Surrogate-model predictions for possibly hypothetical materials (not first-principles results):

Crystal; Space group; System; Theory; Remark; Result
Rh8LaCaB2; P6/mmm; -; ML-DFT-r2SCAN; -; plasma frequency 3.96 eV
Al5La9S21; R3; -; ML-DFT-r2SCAN; -; formation energy -2.10 eV/atom
amorphous Ge24As21Si8Te36Se11; -; -; ML-r²SCAN+D3; a learned potential made the glass; formation energy 0.03 eV/atom
Ti; P6_3/mmc; Mn as a dilute alloying solute; ML-DFT-r2SCAN; -; heat of solution from its element 0.12 eV
Ce3CoNi3MoAs4; P-6m2; -; ML-DFT-r2SCAN; -; formation energy -0.87 eV/atom
2L-NiPS3; -; -; ML-r²SCAN+rVV10; this method failed a lab check; work of separation 0.276 J/m²
ML MoSSe (S side down) supported on Ir(100); -; -; ML-r²SCAN+rVV10 with HSE06 band edges; this method failed a lab check; electron barrier 0.75 eV
V4Cu3RuW5; Imm2; (101) surface; ML-DFT-r2SCAN; -; work function 4.30 eV
In2Ba6NaO6; I4/mmm; -; ML-DFT-HSE06; -; predicted band gap 0.00 eV
Ba2TiO4; P21/c; interstitial Ti; ML-DFT-HSE06; further charges may be stable; transition level above valence band (+1/0) 4.84 eV
Ga3Ca3SbSi2O14; I-4m2; (114) face; ML-DFT-r2SCAN; -; ionization energy 6.25 eV
β-Ga2O3(001) with a VB2 overlayer; -; -; ML-r²SCAN with HSE06 band edges; this method failed a lab check; electron barrier 0.28 eV
Sr4LuMn3O12; Im-3m; -; ML-DFT-r2SCAN; -; shear modulus 101 GPa
amorphous As30Ga8Te53Se9; -; -; ML-r²SCAN+D3; a learned potential made the glass; formation energy 0.01 eV/atom
FeCoAs2; Cm; -; ML-DFT-r2SCAN; -; predicted band gap 0.00 eV
Cs2TeS3; P-3; -; ML-r²SCAN+rVV10; -; predicted band gap 2.65 eV